These calculated values have been blurred a little, so none is exact

approximate HSE06 gives Si on Hf's site next to a vacancy of O in HfO2 (space group Pca21) a (+/0) charge transition level above the VBM of 5.22 eV.